According to ML-r²SCAN + SOC, K3TlTaO3F3 (I4mm) has a conduction-band spin splitting of 5 meV.

At the ML-r²SCAN + SOC level, RbClO2 (Cmcm) shows a conduction-band spin splitting of 0 meV.

At the ML-r²SCAN + SOC level, CsAg2TlBr4 (P2/m) shows a conduction-band spin splitting of 0 meV.

At the ML-r²SCAN + SOC level, Ca(IO3)2 (P-1) shows a conduction-band spin splitting of 0 meV.

At the ML-r²SCAN + SOC level, Tl2Al2Si3O10 (Fdd2) shows a conduction-band spin splitting of 13 meV.

At the ML-r²SCAN + SOC level, Hg3PbO2F6 (R-3m) shows a conduction-band spin splitting of 0 meV.

At the ML-r²SCAN + SOC level, K3Tl2LiTeO6 (Cc) shows a conduction-band spin splitting of 11 meV.

According to ML-r²SCAN + SOC, B5H11ClN4O (P21) has a conduction-band spin splitting of 0 meV.

At the ML-r²SCAN + SOC level, LiCuIn10S16 (P-4m2) shows a conduction-band spin splitting of 0 meV.

According to ML-r²SCAN + SOC, KCaP3O9 (P-6c2) has a conduction-band spin splitting of 0 meV.

According to ML-r²SCAN + SOC, MgAu2S4 (I41/amd) has a conduction-band spin splitting of 0 meV.

At the ML-r²SCAN + SOC level, FrCdP (P4/nmm) shows a conduction-band spin splitting of 0 meV.

According to ML-r²SCAN + SOC, InSnS3 (P-31m) has a conduction-band spin splitting of 0 meV.

According to ML-r²SCAN + SOC, CsK4RbIn2O6 (C2/c) has a conduction-band spin splitting of 0 meV.

At the ML-r²SCAN + SOC level, Ag2Ba2CeSe5 (C2/m) shows a conduction-band spin splitting of 0 meV.

At the ML-r²SCAN + SOC level, CaTeO4 (I41/amd) shows a conduction-band spin splitting of 0 meV.